Neural-network predictions for materials that may not exist (not simulated directly):

ML-r2SCAN+U run on Sr2SnO2Se2 (Pnma), (210) surface, from the bulk band edges finished: ionisation energy = 5.42 eV
ML-HSE06 run on lithium zinc phosphate (LiZnPO4) (No. 146), (11-26) slab, from the bulk band edges finished: ionisation energy = 8.55 eV